Rough figures, taken from calculations and perturbed at random.

For the energy change on moving the impurity from bulk silicon to the interface of the Si0.5Ge0.5/Si(110) heterostructure with an interfacial Ge or Si atom replaced by Sb (1.19×10¹⁴ per cm²) (remark: the alloy is an ordered stand-in), approximate DFT (r2SCAN) yields 0.0 eV.
We consider F_O-F_O in rhombohedral AlLaO3, for which the approximate DFT (r2SCAN) E(d = 5.36 Å) − E(nearest pair) for q = +2 (lowest found) is about -0.01 eV.
The approximate hybrid DFT (HSE06) functional places the metastable E_CBM - E(-/2-) for Sc_Hf-H_i in HfO2 (Pca2_1) at 2.8 eV.
Turning to the crystalline WZrN2–a-HfO2 interface, with 2 O/nm² at the interface (remark: a learned potential made the glass), the approximate DFT (r2SCAN) W_sep (unrelaxed) amounts to 2.6 J/m^2.
Next is Ga_Mg in rock-salt MgO, where approximate hybrid DFT (HSE06) puts the metastable E_CBM - E(+/0) at 0.61 eV.
The approximate DFT (r2SCAN) data give the upper-bound migration barrier for 3D percolation for Sn_i migration in F3Y (Pnma, orthorhombic, 4+ charge state) as about 2.2 eV.
For the In0.25Ga0.75N/GaN(0001) heterostructure with an interfacial N atom replaced by C (2.85×10¹⁴ per cm²), we find the approximate DFT (r2SCAN) bulk-to-interface segregation energy ΔE_seg (GaN bulk reference) to be about -0.24 eV.
The approximate DFT (r2SCAN) functional places the complex binding energy (energy released on pairing) for (Mg_B–Va_N) (q = -2) formed from Mg_B (q = -1) + Va_N (q = -1) for Mg_B-Va_N in c-BN (remark: v_N can rearrange into a lower defect) at 2.43 eV.
The approximate DFT (r2SCAN) value of the complex binding energy (energy released on pairing) for (C_N–Ge_Si) (q = +1) formed from C_N (q = +1) + Ge_Si (q = 0) for C_N-Ge_Si in β-N4Si3 is about 0.6 eV.
At the approximate hybrid DFT (HSE06) level, the complex binding energy (energy released on pairing) for neutral defects for Si_Ga-Va_P in cubic GaP (remark: Si_Ga–v_P can rearrange into a lower defect; v_P can rearrange into a lower defect) is about 1.56 eV.
The approximate DFT (r2SCAN) functional places the metastable E(2+/+) - E_VBM for C_O-Ti_Al in sapphire (Al2O3) at about 2.4 eV.
This section concerns O_As-Va_As in zinc-blende AlAs (remark: the host may rearrange around O_As–v_As(0); O_As–v_As can rearrange into a lower defect), whose complex binding energy (energy released on pairing) for neutral defects in approximate hybrid DFT (HSE06) is about 1.35 eV.
Result for the a-Ga2O3/InGaAs2 insulator-semiconductor interface (remark: a learned potential made the glass; this method failed its lab check), approximate r2SCAN with hybrid band edges level, valence-band offset ΔE_v (hole barrier): 3.50 eV.
Evaluating the metastable E(2-/3-) - E_VBM for Y_La-Va_La in hexagonal La2O3 (P-3m1) with approximate DFT (r2SCAN) gives 0.81 eV.
The approximate hybrid DFT (HSE06) functional places the highest transition-state energy among solute hops for diffusion of the Si_Ga-Va_Ga complex in GaN (P6_3mc, wurtzite, 2- charge state) at about 3.9 eV.
The approximate DFT (r2SCAN) result for the E(d = 4.54 Å) − E(nearest pair) for q = -1 (lowest found) of C on N's site next to Sc on Ga's site in wurtzite GaN (P63mc) is -0.5 eV.
Turning to Ge_i migration in N2OSi2 (Cmc2_1, orthorhombic, neutral charge state), the approximate hybrid DFT (HSE06) E_mig along [0 0 1] amounts to 0.67 eV.
The approximate DFT (r2SCAN) grain boundary segregation energy for the lowest-energy site for Be in the Ti matrix (T = 500 K) is about -0.61 eV.
